At the ML-HSE06, of the electrons alone, at long wavelengths level, Ti₂SiGe₃O₁₂ [P1] shows a birefringence of 0.092.
According to ML-HSE06, on the structure from r2SCAN+U+rVV10, of the electrons alone, at long wavelengths, Na₈Fe₄O₁₁ [P1] has a birefringence of 0.296.
According to ML-hybrid DFT (HSE06), double perovskite Sr₂NdSbO₆ has a birefringence of 0.014.
At the ML-hybrid DFT (HSE06) level, calcium metaborate [Cc] shows a birefringence of 0.037.